Q: What does ML-HSE06 give for Bi$_{3}$RbO$_{7}$ in C222$_{1}$, #20?
A: The estimated electronic band gap is 0.03 eV.

Q: What does ML-HSE06+D3 give for Be$_{2}$PdSe$_{3}$ in P4$_{2}$/mmc, #131?
A: The estimated electronic band gap is 1.61 eV.

Q: What does ML-HSE06 give for BaCo$_{2}$Sn$_{8}$ in Cccm, #66?
A: The estimated electronic band gap is 0.00 eV.

Q: What does ML-HSE06 give for KCaLaWSe6 in P42/nnm?
A: The estimated electronic band gap is 0.47 eV.

Task: estimate the ML-HSE06 result for CaY3Mn2SnO11 in R3.
Answer: estimated electronic band gap 1.24 eV

Q: What does ML-HSE06 give for Ca$_{7}$TaSi$_{2}$N$_{9}$ in P2$_{1}$/m, #11?
A: The estimated electronic band gap is 3.11 eV.

Q: What does ML-HSE06 give for K$_{2}$LaTmPuS$_{5}$ in P-4, #81 (remark: 4f levels left out)?
A: The estimated electronic band gap is 0.13 eV.

Q: What does ML-DD-r²SCANH with spin-orbit coupling give for SnGeP$_{2}$Ru$_{2}$S$_{5}$ in Cc, #9?
A: The estimated electronic band gap is 1.42 eV.

Task: estimate the ML-G0W0 with spin-orbit coupling result for Sc2ZrO5 in P-1.
Answer: estimated electronic band gap 6.05 eV

Task: estimate the ML-GW (G0W0 from r²SCAN) result for SrY$_{2}$Te$_{4}$ in Pnma, #62.
Answer: estimated electronic band gap 1.96 eV

Q: What does ML-HSE06 give for Rb$_{2}$MoI$_{6}$ in Fm-3m, #225?
A: The estimated electronic band gap is 0.34 eV.

Task: estimate the ML-HSE06 result for InPoCl in P6$_{3}$mc, #186.
Answer: estimated electronic band gap 1.49 eV